Predictions of a model fitted to DFT (not simulated directly):

largely disordered IrTa on amorphous HfO2 with 4.5 O/nm² between them by ML-r2SCAN (remark: a learned potential made the glass) => W_sep (unrelaxed) 3.82 J m-2
a-HfO2 with a crystalline HfPt metal gate by ML-r2SCAN (remark: a learned potential made the glass) => W_sep (unrelaxed) 3.98 J m-2
a-Al2O3 with a crystalline Cr3Zn metal gate by ML-r2SCAN (remark: a learned potential made the glass) => W_sep (unrelaxed) 2.32 J m-2
a-ZrO2 with a crystalline W3ZrN4 metal gate, with 7 O/nm² at the interface by ML-r2SCAN (remark: a learned potential made the glass) => W_sep (unrelaxed) 4.04 J m-2